Machine-learning estimates, not calculations

At the surrogate HSE06 level, a complex of Cl on the O site and Na replacing an Al atom in alpha-Al2O3 [R-3c] shows a binding energy (positive if they attract) (between neutral defects) of 8.37 eV. According to ML-HSE06, a complex of Sr at an Al site and Zn replacing an Al atom in wurtzite AlN has a binding energy of the pair in charge state -1 of 0.45 eV. According to ML-HSE06, the nearest-neighbour pair of a vacancy left by a missing W atom and a single Fe atom replacing W in 2H-WSe2 (remark: shallow levels aren't counted) has a transition level above valence band (-2/-3) of 1.4 eV. At the estimated HSE06 level, the F_O-Cu_i complex in α-quartz SiO2 shows a neutral complex dissociation energy of 4.15 eV. At the ML-estimated HSE06 level, the nearest-neighbour configuration of a single H interstitial and the Sn_Hf substitutional defect in monoclinic HfO2 [P21/c] (remark: shallow levels aren't counted) shows an energy of the -1/-3 transition above the valence band top of 4.81 eV. At the ML-predicted HSE06 level, the 1NN complex of Re at a site normally held by B with substitutional Sn on the B site in c-BN (remark: shallow levels aren't counted) shows a thermodynamic -1/-2 level above the valence band of 5.66 eV. At the ML-estimated HSE06 level, Hf on Ga's site next to interstitial Ga in wurtzite GaN shows a complex binding energy with E_F at mid-gap of -0.89 eV. At the ML-HSE06 level, Si on the C site paired with a Cu atom at an interstitial site in 4H-SiC shows a complex binding energy with E_F at mid-gap of 0.46 eV. At the ML-estimated HSE06 level, substitutional lanthanum on the zirconium sublattice beside carbon in place of one zirconium atom in baddeleyite (ZrO2) shows an energy gain upon C_Zr(+2) + La_Zr(0) → C_Zr–La_Zr(+2) of 1.48 eV. According to ML-HSE06, interstitial Co next to interstitial N in beta-Ga2O3 [C2/m] has a E_B (neutral) of 2.3 eV. According to estimated HSE06, a Cl_i interstitial paired with an O atom at an interstitial site in zinc-blende GaSb [F-43m] has a neutral-state association energy of 0.4 eV. According to ML-estimated HSE06, C on Si's site next to interstitial Mn in silicon has a neutral complex dissociation energy of 0.19 eV.